Learned estimates of DFT results for possibly hypothetical materials

Crystal	Symmetry	Functional	Intraband plasma frequency [eV]
NbAuZn4	P6/mmm	ML-r2SCAN meta-GGA	4.67
Y12Zr3Pd4Rh2	C2/m	ML-r2SCAN meta-GGA	1.74
Fe$_{3}$Si$_{2}$Sn$_{3}$Ge$_{6}$Au$_{2}$	Immm	ML-r2SCAN meta-GGA	2.72
Ca$_{9}$Al$_{5}$Ag$_{3}$Pt$_{6}$O	Pmm2	ML-r2SCAN meta-GGA	3.55
CaMg$_{2}$Ti$_{2}$Zn$_{9}$Ni	Cmmm	ML-r2SCAN meta-GGA	2.94
ScPd	P6$_{3}$/mmc	ML-r²SCAN+rVV10	4.33
Mg$_{2}$Ni$_{3}$GaP$_{4}$	P$\bar{4}$m2	ML-r2SCAN meta-GGA	3.59
YbTa$_{8}$Co$_{3}$Cu$_{2}$Pd$_{2}$	Cmce	ML-r2SCAN meta-GGA	2.34